Values estimated by a neural network for known or invented materials:

We ran ML-r2SCAN meta-GGA on a ReO₃ contact to InGaP₂ (001) and found that its interfacial energy γ is -0.80 J/m². We ran ML-r2SCAN meta-GGA on MgNi on amorphous ZrO₂, interfacial oxygen 4.5 nm⁻² (remark: a learned potential made the glass) and found that its rigid work of separation is 3.58 J/m². When vanadium dissolved at low concentration in β-Ca is calculated with ML-r2SCAN meta-GGA, the solution energy relative to the elemental solute is 1.24 eV. When ZrO₂ (101) (I4₁/amd, No. 141) is calculated with ML-r2SCAN meta-GGA, the ionisation energy is 7.47 eV. We ran ML-r²SCAN with HSE06 band edges on a silicon antisite on the nitrogen site (Si_N) in ZnSiN₂ (Pna2₁, No. 33) (remark: further charges may be stable) and found that its transition level ε(0/-) measured from the VBM is 2.82 eV. We ran ML-r²SCAN+rVV10 on a film of Co (0001) on NbO (110) (remark: this method failed a lab check) and found that its work of separation is 3.20 J/m². When W on Nb's site in Ca3Al3NbSi2O14 (P321) is calculated with ML-HSE06 hybrid DFT (remark: further charges may be stable), the transition level ε(0/-) measured from the VBM is 4.83 eV. When the (010) surface of Y7HfCo14B15 (Pnma) is calculated with ML-r2SCAN meta-GGA, the work function Φ is 3.32 eV. When polar Dion–Jacobson phase CsNdNb₂O₇ (T/K = 300) is calculated with ML-r²SCAN+U, the κL (isotopically pure) is 2.37 W m⁻¹ K⁻¹. We ran ML-r2SCAN meta-GGA on a dilute S solute in Al (Fm-3m) and found that its solution energy relative to the elemental solute is 0.82 eV. When AcBi₅O₉ (Cm, No. 8) is calculated with ML-HSE06 hybrid DFT, the electronic part of the relative permittivity (εel) is 5.41. When SrCO₃ (101) (Pnma) on YVO₄ (110) (I4₁/amd), fit 2 is calculated with ML-r²SCAN+rVV10 (remark: this method failed a lab check), the work of separation is 0.83 J/m². We ran ML-r2SCAN meta-GGA on Si4B4O7N4H2 (Pm) and found that its heat of formation is -2.03 eV atom⁻¹. We ran ML-r²SCAN and HSE06 on MgNi2O3 (Fm-3m) and found that its static relative permittivity is 10.1. We ran ML-r2SCAN meta-GGA on amorphous Ta37Ga26As26Sc11 oxide (remark: a learned potential made the glass) and found that its predicted band gap (tail states included) is 3.67 eV. We ran ML-r²SCAN+rVV10 on YCuS2 (R-3m) and found that its average electron effective mass is 0.60 mₑ. When a-SiO₂/a-HfO₂ (oxide layer: 75% In + 25% Sc) is calculated with ML-r2SCAN meta-GGA (remark: a learned potential made the glass; this method failed a lab check; the HfO2 is largely crystalline), the Vt shift is -0.135 V. When non-crystalline Si₂₄.₆La₁₁.₁O₆₁.₁N₃.₂ is calculated with ML-r2SCAN meta-GGA (remark: a learned potential made the glass), the ΔEf is -3.06 eV atom⁻¹. We ran ML-HSE06 hybrid DFT on K(OH)2·H2O (Pmc21) and found that its predicted band gap is 6.10 eV. When TiCoSb (110) (F4̄3m, No. 216) (from the bulk band edges) is calculated with ML-HSE06 hybrid DFT, the ionisation energy is 4.73 eV. We ran ML-r²SCAN+rVV10 on RaSrSe2 (R-3m) and found that its average electron effective mass is 0.41 mₑ. We ran ML-r²SCAN+rVV10 with HSE06 band edges on Sr₂SnS₄ (010) (Ama2) covered by Zn (0001) (P6₃/mmc) (remark: this method failed a lab check) and found that its n-SBH is 1.36 eV. When non-crystalline germanium-antimony-tellurium-sulfur (23 at.% Ge, 7 at.% Sb, 39 at.% Te and 31 at.% S) is calculated with ML-r²SCAN+D3 (remark: a learned potential made the glass), the predicted bandgap energy with band tails omitted is 1.28 eV. We ran ML-r2SCAN meta-GGA on the (001) surface of Na4SnTe4 (P-421c) and found that its γ_surf is 0.21 J/m².